Estimates, from a fitted model

Short answer: ML-estimated enthalpy of formation of SrPdF4 is -2.90 eV atom⁻¹.
Short answer: ML-estimated fundamental gap of Hg2GeS4 is 2.27 electron volts.